Calculated results with some random noise added

approximate HSE06 gives a complex of a Ga_Al substitution and a H interstitial in theta-Al2O3 (C2/m) a thermodynamic charge transition level (+1/-1) from the valence band of 4.45 eV.
approximate HSE06 predicts that La at a site normally held by Zr in the first coordination shell of N at a site normally held by O in HfZrO4 (Pc) (an ordered alloy) has a pair binding energy at total charge -2 of -0.28 eV.
approximate HSE06 gives the Al_Si-Sc_Si pair in 4H-SiC a binding energy in the neutral charge state of 0.77 eV.
approximate HSE06 gives the 1NN complex of substitutional N on the O site with Al on the Hf sublattice in monoclinic HfO2 a binding energy (Fermi level at the conduction band's bottom) of -0.31 eV.
approximate HSE06 gives the Te_Si-F_i pair in c-Si an association energy for Te_Si(+2) + F_i(-1) → Te_Si–F_i(+1) of 1.48 eV.
approximate HSE06 gives a single S atom replacing O as a nearest neighbour of S at a site normally held by O in β-Ga2O3 a binding energy (positive if they attract) (between neutral defects) of -0.26 eV.
approximate HSE06 predicts that N at a site normally held by As as a nearest neighbour of a vacancy on the As sublattice in zinc-blende GaAs (remark: N_As–v_As(-3) can rearrange into a lower defect; N_As–v_As can rearrange into a lower defect; at or just beyond a band edge in HSE06) has a ε(-1/-3) referenced to the valence band edge of 1.54 eV.
approximate HSE06 predicts that a nearest-neighbor pair of a N_O substitution and substitutional Hf on the La sublattice in hexagonal La2O3 has a binding energy associated with Hf_La(+1) + N_O(-1) → Hf_La–N_O(0) of 0.45 eV.
approximate HSE06 predicts that one Ca atom in place of a host Ga atom next to the P_N substitutional defect in wurtzite GaN (P63mc) (remark: Ca_Ga–P_N(+5) can rearrange into a lower defect; Ca_Ga–P_N(+5) may not be converged; Ca_Ga–P_N can rearrange into a lower defect) has a defect-pair binding energy for Ca_Ga(+1) + P_N(+1) + 3 h⁺ → Ca_Ga–P_N(+5) of 2.41 eV.
approximate HSE06 predicts that the O monovacancy in the first coordination shell of one N atom in place of a host O atom in cubic Y2O3 (Ia-3) has an energy gain upon N_O(-1) + v_O(+1) → N_O–v_O(0) of 0.58 eV.
approximate HSE06 predicts that a Si atom occupying a B site beside a Si_B substitution in cubic BN has a reaction energy gain for Si_B(0) + Si_B(+1) → Si_B–Si_B(+1) of 1.08 eV.
approximate HSE06 predicts that Cl substituting for S next to an O atom occupying a S site in 2H-MoS2 (P63/mmc) has a +1/0 level, VBM-referenced of 1.09 eV.
approximate HSE06 predicts that one F atom in place of a host O atom next to Mg on the Sc sublattice in cubic Sc2O3 (Ia-3) (remark: the host may rearrange around Mg_Sc(+1)) has a binding energy (Fermi level at the host's own trapped hole's level) of -0.42 eV.
approximate HSE06 predicts that the 1NN complex of Al substituting for Si with Al substituting for Si in HfSiO4 (I41/amd) has a ε(0/-2) referenced to the valence band edge of 1.74 eV.
approximate HSE06 gives the 1NN complex of Li on the Mg sublattice with the Ti-on-Mg substitution in MgO (Fm-3m) a fixed-charge binding energy for Li_Mg(-1) + Ti_Mg(0) → Li_Mg–Ti_Mg(-1) of 0.09 eV.
approximate HSE06 predicts that the Zn monovacancy in the first coordination shell of In on the Zn sublattice in wurtzite ZnO has a neutral binding energy of 2.39 eV.
approximate HSE06 predicts that a complex of carbon on the nitrogen site and hafnium at an aluminum site in wurtzite AlN has a binding energy (positive if they attract) (C_N(0) + Hf_Al(+1) → C_N–Hf_Al(+1)) of 0.63 eV.
approximate r2SCAN gives Se_C + V_C complex carrying total charge 0 in C (Fd-3m) (diamond-cubic) (remark: r2SCAN's barrier changed by +0.40 eV from the smaller supercell to the larger, so it may not be converged in the cell's size; The program warned of excitonic_instability at the lowest form or on the highest hop, so an electronic state may not be the lowest; At the highest saddle the closed shell isn't the lowest electronic state) a migration barrier (in all three dimensions) of 8.23 eV.
approximate r2SCAN predicts that interstitially diffusing Ar in the 0 charge state in ZrSiO4 (I41/amd) (zircon-type) (remark: In r2SCAN a form with the displaced host atom further from the guest, or the host further rearranged, lies up to 0.2 eV below the lowest compact form) has a kinetic barrier to long-range diffusion (along [0 0 1]) of 0.37 eV.